Estimates, from a fitted model

Panel (b): Zr0.25Fe0.75Os2, room-temperature ML-estimated θ_D 360 K.

Panel (b): HInCr4O8, room-temperature ML-estimated θ_D 590 K.